ML-r2SCAN gives Sc2TiGa4Pd5Pt2 (R-3m) (remark: probably metallic, and in good metals electrons carry most of the heat) a minimum lattice thermal conductivity κ_min of 0.75 W/(m K).